Output of a DFT surrogate for real and hypothetical materials:

## Bi2Mo3O12 (dibismuth trimolybdenum dodecaoxide) in P2_1/c, monoclinic, substitutional Mn on the Mo site
ML-r2SCAN with HSE06 band edges results
remark: further charges may be stable
trap level Et − Ev (0/-): 1.59 eV

## non-crystalline Fe0.79Co0.12B0.09
ML-DFT-r2SCAN results
remark: a learned potential made the glass; the modulus is about 15% above a fully relaxed glass's
Young's modulus: 156 GPa